{"compound": "Bi₂RbV", "space_group": "No. 194", "method": "ML-r²SCAN shifted to the HSE06 gap", "linear absorption coefficient (direct transitions, 589 nm) [per μm]": 36.7}
{"compound": "F₃PdTl", "space_group": "No. 221", "method": "ML-r²SCAN shifted to the HSE06 gap", "linear absorption coefficient (direct transitions, 589 nm) [per μm]": 0.0}
{"compound": "Ag₂Se₃Sn", "space_group": "No. 43", "method": "ML-r²SCAN+rVV10 shifted to the HSE06 gap", "linear absorption coefficient (direct transitions, 589 nm) [per μm]": 15.0}
{"compound": "NiCo2O6", "space_group": "C2/m", "method": "ML-r²SCAN+U+rVV10 shifted to the HSE06 gap", "linear absorption coefficient (direct transitions, 589 nm) [per μm]": 0.0}
{"compound": "Cs₂P₄SnZn₃", "space_group": "No. 72", "method": "ML-r²SCAN+rVV10 shifted to the HSE06 gap", "linear absorption coefficient (direct transitions, 589 nm) [per μm]": 1.2}
{"compound": "B₄Na₄Ni₄O₁₇Sb₂", "space_group": "No. 2", "method": "ML-r²SCAN+U shifted to the HSE06 gap", "linear absorption coefficient (direct transitions, 589 nm) [per μm]": 0.0}
{"compound": "FrInS₂", "space_group": "No. 15", "method": "ML-r²SCAN+rVV10 shifted to the HSE06 gap", "linear absorption coefficient (direct transitions, 589 nm) [per μm]": 0.0}
{"compound": "AgBr₆RuTl₂", "space_group": "No. 148", "method": "ML-r²SCAN+U+rVV10 shifted to the HSE06 gap", "linear absorption coefficient (direct transitions, 589 nm) [per μm]": 8.5}